Estimated by a model fitted to DFT

Crystal; Space group; Case; Functional; Remark; Result
3C-SiC; -; nearest-neighbor pair of a N interstitial and Cr on the Si site; ML-HSE06; -; pair binding energy at total charge +2 0.47 eV
HfO2; Pca21; Ti in place of one Hf atom next to a Be_i interstitial; ML-predicted HSE06; shallow levels aren't counted; +3/+2 thermodynamic level (from VBM) 0.32 eV
α-Al2O3; R-3c; Zn_Al-Co_i pair; ML-predicted HSE06; -; pair binding energy (Zn_Al(-1) + Co_i(-1) → Zn_Al–Co_i(-2)) 0.14 eV